Estimated by a model fitted to DFT

TiAl-ended antiperovskite-structured Ti₃AlN(111) with a Fe(110) overlayer; ML-predicted r2SCAN+rVV10 (remark: this method has passed no lab check, and failed one on pairs that react); ideal work of separation 4.79 J/m^2
film of cubic AuZn(110) on cubic AlP(110); ML-predicted r2SCAN+rVV10 (remark: this method failed a lab check: work of separation); ideal work of separation 1.45 J/m^2
film of tetragonal TaAs(001) on tetragonal Fe₂B(001); ML-predicted r2SCAN+rVV10; ideal work of separation 3.81 J/m^2
film of bcc Na(111) on tetragonal Sr₂Nb₅O₉(001); ML-predicted r2SCAN+rVV10; ideal work of separation 1.23 J/m^2
film of L12 VRh₃(111) on bcc Nb(111); ML-predicted r2SCAN+rVV10; ideal work of separation 4.39 J/m^2
film of hexagonal Tm(0001) on cubic GaN(111)A; ML-predicted r2SCAN+rVV10 (remark: this method failed a lab check: work of separation); ideal work of separation 3.99 J/m^2
film of cubic K₂Se(110) on cubic SnTe(110); ML-predicted r2SCAN+rVV10; ideal work of separation 0.46 J/m^2
Im-3m Na(110) on P63/mcm Mn5Ge3(10-10); ML-predicted r2SCAN+rVV10; ideal work of separation 1.17 J/m^2
film of hexagonal Ti₂AlC(0001) on rhombohedral CuInO₂(011̄2); ML-predicted r2SCAN+rVV10 (remark: this method failed a lab check: work of separation); ideal work of separation 3.87 J/m^2
film of C15 ScNi₂(100) on fcc Cu(111); ML-predicted r2SCAN+rVV10; ideal work of separation 3.49 J/m^2
P6/mmm TiB2(10-12) on Fd-3m Ti2C(100); ML-predicted r2SCAN+rVV10; ideal work of separation 4.2 J/m^2
film of A15 Cr₃Si(111) on trigonal SrMg₂Sb₂(0001); ML-predicted r2SCAN+rVV10 (remark: this method failed a lab check: work of separation); ideal work of separation 2.02 J/m^2
Pt(111) on HfSi2(111) (C49 structure); ML-predicted r2SCAN+rVV10 (remark: this method has passed no lab check, and failed one on pairs that react); ideal work of separation 4.52 J/m^2
Cd(0001) on ScN(001) (rock salt structure); ML-predicted r2SCAN+rVV10 (remark: this method failed its lab check); ideal work of separation 0.74 J/m^2
I4/mcm Ta2Si(211) on Im-3m Cr(110); ML-predicted r2SCAN+rVV10; ideal work of separation 4.33 J/m^2
film of hexagonal Si₃N₄(101̄0) on hexagonal SrAgP(0001); ML-predicted r2SCAN+rVV10; ideal work of separation 1.85 J/m^2